{"formula": "AlAtTe", "sg": "Pnma", "xc": "ML-HSE", "high-frequency dielectric constant": 5.89}
{"formula": "RbBe2Tl2Cd4Br15", "sg": "I4/mcm", "case": "(102) surface, from the bulk band edges", "xc": "ML-r²SCAN+rVV10", "ionization potential [eV]": 6.98}
{"formula": "AsBaLaO₅Zr₂", "sg": "P4/nmm", "xc": "ML-r²SCAN", "B_0 [GPa]": 131}
{"formula": "3C-SiC(100)/PtBi₂ interface", "xc": "ML-r²SCAN with HSE06 band edges", "remark": "this method failed a lab check", "E_c − E_F at the interface [eV]": 0.71}
{"formula": "AcAl₂O₆Pr", "sg": "Fm3̄m", "xc": "ML-PBE0", "remark": "4f levels left out", "predicted electronic band gap [eV]": 6.26}
{"formula": "amorphous SiO₂/HfO₂ with a dipole layer of Ag oxide", "xc": "ML-r²SCAN", "remark": "a learned potential made the glass; this method failed a lab check; the HfO2 is largely crystalline", "threshold voltage shift ΔV_th [V]": -0.945}
{"formula": "In6TeO12", "sg": "R-3", "case": "interstitial Li", "xc": "ML-r²SCAN with HSE06 band edges", "remark": "further charges may be stable", "(+1/0) defect level above the top of the valence band [eV]": 2.82}
{"formula": "V₂O₅ (vanadia)", "sg": "Pmmn", "case": "Hᵢ", "xc": "ML-r²SCAN+rVV10 with HSE06 band edges", "remark": "further charges may be stable", "(+1/0) defect level above the top of the valence band [eV]": 2.65}
{"formula": "Al₂MgN₄Si", "sg": "I4̄2m", "case": "Li_Mg", "xc": "ML-HSE", "remark": "further charges may be stable", "(0/-1) defect level above the top of the valence band [eV]": 1.05}
{"formula": "Au(111) on MgSiN2(100) (β-NaFeO2 structure)", "xc": "ML-r²SCAN+rVV10 with HSE06 band edges", "E_c − E_F at the interface [eV]": 3.67}
{"formula": "amorphous Hf79Zr7Si7Te7 oxide", "xc": "ML-r²SCAN with HSE06's shift", "remark": "a learned potential made the glass; this method failed a lab check", "predicted Tauc optical gap [eV]": 4.79}
{"formula": "Br₅MgSb", "sg": "C2/c", "xc": "ML-r²SCAN", "effective mass of electrons [m₀]": 0.92}
{"formula": "monoclinic HfS₃(001)/monoclinic As₂Te₃(100)", "xc": "ML-r²SCAN+rVV10 with HSE06 band edges", "valence band offset of HfS₃ with respect to As₂Te₃ [eV]": -1.59}
{"formula": "FeGa₃O₆ (112̄0) surface", "sg": "R3̄", "xc": "ML-r²SCAN+U", "γ_surf [J/m2]": 1.43}
{"formula": "a-In₁₉Ge₈Se₇₃", "xc": "ML-r²SCAN+rVV10", "remark": "a learned potential made the glass", "formation energy [eV per atom]": -0.28}
{"formula": "ML PtS₂ on an Al(110) electrode", "xc": "ML-r²SCAN+rVV10", "unrelaxed interfacial cleavage energy [J/m2]": 1.01}